AlGaSb (Al content 56.25%)/AlAsSb (Sb content 87.5%), pseudomorphic on GaSb(001); ML-HSE06 with spin–orbit coupling (remark: this method failed a lab check); hole barrier from the first layer into the second: 0.27 eV
HgMgSe (Hg content 31.25%)/Hg$_{0.0625}$Mg$_{0.9375}$S$_{0.625}$Se$_{0.375}$, pseudomorphic on Hg$_{0.3125}$Mg$_{0.6875}$S(001); ML-HSE06 with spin–orbit coupling (remark: this method failed a lab check); hole barrier from the first layer into the second: 0.81 eV